Calculated results with some random noise added

zircon-type HfSiO4, V_Hf center by approximate HSE06 (remark: the host may rearrange around v_Hf(+1)) → trap level Et − Ev (+/0) 1.02 eV
monoclinic HfO2 (#14), F_i–Ti_Hf center by approximate HSE06 (remark: the host may rearrange around Ti_Hf–F_i(0); Ti_Hf–F_i can rearrange into a lower defect; the host may rearrange around F_i(0); F_i can rearrange into a lower defect) → binding energy of the complex (energy cost of separating the pair) for neutral pair from neutral constituents 0.34 eV
zinc-blende InP (F-43m), Cd on In's site next to a vacancy of In by approximate HSE06 (remark: Cd_In–v_In(0) can rearrange into a lower defect; the host may rearrange around Cd_In–v_In(0); Cd_In–v_In can rearrange into a lower defect) → trap depth Ec − Et (0/3−) 0.1 eV
bulk 2H-WSe2 (#194), diffusion of interstitial N, singly negative by approximate r2SCAN → Em in the (0 0 1) plane 2.54 eV
4H-SiC (#186), Ge_Si–C_Si center by approximate HSE06 → binding energy of the complex (energy cost of separating the pair) for EF at the CBM 0.22 eV
cubic Y2O3, O_i–Hf_Y center by approximate HSE06 → binding energy of the complex (energy cost of separating the pair) for (Hf_Y-O_i)′ formed from Hf_Y• + O_i′′ 0.32 eV
CuAu-type In0.5Ga0.5As, V_In–Si_In center, modeled as an ordered alloy by approximate HSE06 (remark: v_In can rearrange into a lower defect) → binding energy of the complex (energy cost of separating the pair) for (Si_In-V_In)′ formed from Si_In• + V_In′′ 0.6 eV
monoclinic ZrO2 (#14), Ti_Zr–Si_Zr center by approximate HSE06 → binding energy of the complex (energy cost of separating the pair) for (Si_Zr-Ti_Zr)× formed from Si_Zr× + Ti_Zr× 0.44 eV
InGaZnO4 (P2/m), Cr migration by the interstitial mechanism, ordered crystalline, charge +3, unpaired electrons: 3 by approximate r2SCAN (remark: r2SCAN's barrier changed by +0.41 eV from the smaller supercell to the larger, so it may not be converged in the cell's size) → migration energy along [0 1 0] 1.95 eV
cubic Sc2O3 (#206), N_O–F_O center by approximate HSE06 → trap level Et − Ev (2+/+) 1.56 eV
GaAs, V_Ga–Te_As center by approximate HSE06 (remark: v_Ga can rearrange into a lower defect) → binding energy of the complex (energy cost of separating the pair) for EF at the VBM 0.77 eV
wurtzite AlN (P63mc), Y on Al's site next to interstitial H by approximate HSE06 → binding energy of the complex (energy cost of separating the pair) for (Y_Al-H_i)• formed from Y_Al× + H_i• 0.84 eV
wurtzite GaN (P63mc), interstitial N next to interstitial N by approximate HSE06 (remark: at or just beyond a band edge in HSE06) → trap level Et − Ev (0/−) 3.27 eV
GaSb, diffusion of interstitial Al, singly positive by approximate r2SCAN → 3D migration energy barrier Em 1.79 eV
diamond cubic Si (Fd-3m), Sb on Si's site next to Te on Si's site by approximate HSE06 → binding energy of the complex (energy cost of separating the pair) for (Sb_Si-Te_Si)× formed from Sb_Si• + Te_Si× + e⁻ 0.7 eV
Si2N2O (Cmc21), P on Si's site next to interstitial H by approximate HSE06 → binding energy of the complex (energy cost of separating the pair) for neutral pair from neutral constituents 3.69 eV